{"formula": "SrHgO2", "sg": "P3121, no. 152", "xc": "ML-DFT-r2SCAN", "electron polaron binding energy [meV]": 107}
{"formula": "Ca2TeF2", "sg": "I4/mmm, no. 139", "xc": "ML-r²SCAN+rVV10 and r²SCAN", "electron polaron binding energy [meV]": 110}
{"formula": "brownmillerite Ca2Al2O5", "xc": "ML-DFT-r2SCAN", "electron polaron binding energy [meV]": 168}
{"formula": "AgGeBi6SbO14", "sg": "P-1", "xc": "ML-r²SCAN+rVV10 and r²SCAN", "electron polaron binding energy [meV]": 144}
{"formula": "CaGdBiS4", "sg": "P2/m, no. 10", "xc": "ML-r²SCAN+rVV10 and r²SCAN", "electron polaron binding energy [meV]": 58}
{"formula": "La2Si2O7", "sg": "C2/m", "xc": "ML-DFT-r2SCAN", "electron polaron binding energy [meV]": 175}
{"formula": "KInSe2", "sg": "R-3m, no. 166", "xc": "ML-DFT-r2SCAN", "electron polaron binding energy [meV]": 32}
{"formula": "TlBiTe2", "sg": "R-3m, no. 166", "xc": "ML-r²SCAN+rVV10 and r²SCAN", "electron polaron binding energy [meV]": 4}
{"formula": "CsFeSiO4", "sg": "Pna21, no. 33", "xc": "ML-DFT-r2SCAN", "electron polaron binding energy [meV]": 298}
{"formula": "PrY3Sc4O12", "sg": "Pm, no. 6", "xc": "ML-DFT-r2SCAN", "electron polaron binding energy [meV]": 307}
{"formula": "CsDyTe2", "sg": "R-3m, no. 166", "xc": "ML-r²SCAN+rVV10 and r²SCAN", "electron polaron binding energy [meV]": 29}
{"formula": "BeZnSeS", "sg": "F-43m, no. 216", "xc": "ML-DFT-r2SCAN", "electron polaron binding energy [meV]": 26}
{"formula": "Sr3Ga3SbTi2O14", "sg": "R-3m", "xc": "ML-DFT-r2SCAN", "electron polaron binding energy [meV]": 291}
{"formula": "Bi2OSe2", "sg": "Cmc21, no. 36", "xc": "ML-DFT-r2SCAN", "electron polaron binding energy [meV]": 24}
{"formula": "Ca2La9Ag7Ge5Se29", "sg": "P3m1, no. 156", "xc": "ML-r²SCAN+rVV10 and r²SCAN", "electron polaron binding energy [meV]": 29}
{"formula": "Ac3NSe3", "sg": "Pnma", "xc": "ML-DFT-r2SCAN", "electron polaron binding energy [meV]": 47}
{"formula": "BaInSeS", "sg": "Pnnm, no. 58", "xc": "ML-r²SCAN+rVV10 and r²SCAN", "electron polaron binding energy [meV]": 34}
{"formula": "CuAlBr3", "sg": "P21/m, no. 11", "xc": "ML-r²SCAN+rVV10 and r²SCAN", "electron polaron binding energy [meV]": 38}
{"formula": "Na2CaOsN4", "sg": "I-42m", "xc": "ML-DFT-r2SCAN", "electron polaron binding energy [meV]": 88}
{"formula": "Ba3La(BO3)3", "sg": "R-3, no. 148", "xc": "ML-DFT-r2SCAN", "electron polaron binding energy [meV]": 266}
{"formula": "Zn5Ga2Te8", "sg": "I-4m2", "xc": "ML-r²SCAN+rVV10 and r²SCAN", "electron polaron binding energy [meV]": 8}
{"formula": "In2BAs3O12", "sg": "P63/m, no. 176", "xc": "ML-DFT-r2SCAN", "electron polaron binding energy [meV]": 128}
{"formula": "AgCd2AlS4", "sg": "I-42m, no. 121", "xc": "ML-DFT-r2SCAN", "electron polaron binding energy [meV]": 23}
{"formula": "Tb2Ti2O5Se2", "sg": "I4/mmm", "xc": "ML-DFT-r2SCAN", "electron polaron binding energy [meV]": 132}
{"formula": "Na9Cu9C4S2", "sg": "Pna21, no. 33", "xc": "ML-DFT-r2SCAN", "electron polaron binding energy [meV]": 35}
{"formula": "Y3In5Se12", "sg": "P31m, no. 157", "xc": "ML-r²SCAN+rVV10 and r²SCAN", "electron polaron binding energy [meV]": 14}
{"formula": "Sc2O2(SeO4)", "sg": "I41/acd, no. 142", "xc": "ML-DFT-r2SCAN", "electron polaron binding energy [meV]": 196}
{"formula": "BaZn2S2", "sg": "Pnma, no. 62", "xc": "ML-r²SCAN+rVV10 and r²SCAN", "electron polaron binding energy [meV]": 39}
{"formula": "Zn3CoS4", "sg": "P-43m", "xc": "ML-r²SCAN+rVV10 and r²SCAN", "electron polaron binding energy [meV]": 51}
{"formula": "RbLiTiS3", "sg": "C2/c, no. 15", "xc": "ML-DFT-r2SCAN", "electron polaron binding energy [meV]": 108}
{"formula": "KYPu2Zn2F16", "sg": "P-3m1, no. 164", "xc": "ML-DFT-r2SCAN", "electron polaron binding energy [meV]": 326}
{"formula": "Ag2BeSiS4", "sg": "I-42m, no. 121", "xc": "ML-r²SCAN+rVV10 and r²SCAN", "electron polaron binding energy [meV]": 23}